Estimated by a model fitted to DFT

{"compound": "m-zirconium oxide", "system": "substitutional Li on the Zr site complexed with Cu at an interstitial site", "method": "ML-DFT-HSE06", "binding energy of the complex for (Li_Zr-Cu_i)^2+ formed from Li_Zr^0 + Cu_i^2+ (isolated defects minus complex) [eV]": 1.27}
{"compound": "wurtzite zinc monoxide", "space_group": "No. 186", "system": "substitutional N on the O site complexed with substitutional P on the O site", "method": "ML-estimated DFT-HSE06", "binding energy of the complex for neutral pair from neutral constituents (isolated defects minus complex) [eV]": 1.09}
{"compound": "hafnium zirconate", "space_group": "No. 7", "system": "substitutional Cd on the Hf site complexed with substitutional Re on the Zr site, ordered alloy", "method": "estimated DFT-HSE06", "binding energy of the complex for (Cd_Hf-Re_Zr)^4- formed from Cd_Hf^2- + Re_Zr^2- (isolated defects minus complex) [eV]": -0.31}
{"compound": "diamond cubic elemental silicon", "space_group": "No. 227", "system": "substitutional Al impurity complexed with a substitutional Bi impurity", "method": "ML-predicted DFT-HSE06", "binding energy of the complex for (Al_Si-Bi_Si)^0 formed from Al_Si^- + Bi_Si^+ (isolated defects minus complex) [eV]": 0.67}